Predictions of a model fitted to DFT for materials that may not exist:

| Formula | Theory | Remark | Result |
|---|---|---|---|
| SiZrO4 on 3C-SiC | ML-r²SCAN with hybrid band edges | a learned potential made the glass; this method failed a lab check | electron barrier 2.58 eV |
| manganese monoboride/gallium nitride (000-1) | ML-r2SCAN | - | interface energy 3.14 J/m² |